Rough figures, taken from calculations and perturbed at random.

The approximate r2SCAN (VASP, on a learned potential's structure, coarse mesh) functional places the average segregation energy per defect for a Σ9(221) copper bicrystal in a 2-fold cell with a substitutional sulfur impurity at the large-volume boundary site at about -0.47 eV.
Note on a Σ11(332) grain boundary in Rh, second form, with C in hole 1 and H in hole 2 and S for its roomy atom and C for its tight atom: average segregation energy per defect with approximate HSE06 (Ansatz, on a learned potential's structure, coarse mesh) is about 0.07 eV.
At the approximate r2SCAN level, the average segregation energy per defect for W Σ11(332) with O_i at GB site 3 is -3.40 eV.
Question: For a Σ17(530) grain boundary in Mo with C in hole 1, what is the average segregation energy per defect in approximate r2SCAN? Answer: about -2.25 eV.
In approximate r2SCAN (Ansatz, on a learned potential's structure, mesh ang: 45), the average segregation energy per defect associated with the H-segregated Σ13(134) tungsten grain boundary (interstitial position 2) is about -0.87 eV.
The approximate r2SCAN (Ansatz, on a learned potential's structure, grain ang: 15, mesh ang: 32, relaxed ang: 10) prediction for the average segregation energy per defect of a Σ11(113) grain boundary in Rh with Si in hole 1 is about -0.41 eV.
If approximate r2SCAN (VASP, on a learned potential's structure, cutoff ev: 450, mesh ang: 32, semicore: True) is used for a (20-21) grain boundary in Ru with O in hole 2, the resulting average segregation energy per defect is -0.6 eV.
Approximate r2SCAN (Ansatz, relaxing) predicts the average segregation energy per defect for a (10-11) grain boundary in Ru with C in hole 1 and C in hole 3 to be about -1.2 eV.
Evaluating the average segregation energy per defect for a (10-12) grain boundary in Ru with O in hole 1 and O for its roomy atom with approximate r2SCAN gives about -1.2 eV.
In the case of the W Σ5(310) grain boundary with substitutional S at the tight site, the average segregation energy per defect from approximate r2SCAN is about -3.3 eV.
